Estimates, from a fitted model

# ML-estimated coefficient of linear thermal expansion [10⁻⁶ K⁻¹]; ML-estimated heat of formation [eV per atom]
Zn₀.₉₈Ca₀.₀₂O 4.5 -1.8
Cr₀.₃₂Re₀.₆₈O₂ [P4₂/mnm, no. 136] 5.5 -1.8
Li₂Al₂SiSe₆ 12 -1.1
NaLuW₂O₈ 10 -2.7
MgHfTiC 8 -0.55
BaRuS₃ 15 -1.2
AsMnS 16 -0.60
SmNO₃ [R3̄c, no. 167] 18 -2.0
In₅Bi₃O₁₂ 11 -1.6
TaC₀.₉₆₀₃N₀.₀₂₉₇ 6.9 -0.74
La₄Ta₃Rh₃ 9 -0.43
Gd2Pd2O7 7.6 -2.1
CdAl2Si2 13 -0.02
BSi₂HO₆ 11 -2.7
GeNdZr 10 -0.8
Sr₂Hf₅As₆O₂₇ 4.5 -2.6